Within ML-r2SCAN, a CaZr gate electrode on ZrO₂ (remark: a learned potential made the glass; this method failed a lab check) is found to have an effective gate work function φm,eff of 3.57 eV. Within ML-r2SCAN, a crystalline Cr₃Hf gate electrode on Al₂O₃, with 4.5 O/nm² at the interface (remark: a learned potential made the glass; this method failed a lab check) is found to have an effective gate work function φm,eff of 3.75 eV. Within ML-r2SCAN, Cd3La on amorphous HfSiO4 (remark: a learned potential made the glass; this method failed a lab check) is found to have an effective gate work function φm,eff of 3.70 eV. a crystalline NbZrC₂ gate electrode on ZrO₂, with 4.5 O/nm² at the interface was studied in ML-r2SCAN (remark: a learned potential made the glass; this method failed a lab check), where its effective gate work function φm,eff equals 3.58 eV. a BeHf gate electrode on Al₂O₃, with 7 O/nm² at the interface was studied in ML-r2SCAN (remark: a learned potential made the glass; this method failed a lab check), where its effective gate work function φm,eff equals 3.53 eV. an AgZr gate electrode on HfO₂ was studied in ML-r2SCAN (remark: a learned potential made the glass; this method failed a lab check), where its effective gate work function φm,eff equals 3.58 eV. Within ML-r2SCAN, a CrNb gate electrode on HfO₂, with 2 O/nm² at the interface (remark: a learned potential made the glass; this method failed a lab check) is found to have an effective gate work function φm,eff of 3.88 eV. a crystalline Ta₃Mo gate electrode on Al₂O₃, with 2 O/nm² at the interface was studied in ML-r2SCAN (remark: a learned potential made the glass; this method failed a lab check), where its effective gate work function φm,eff equals 4.05 eV.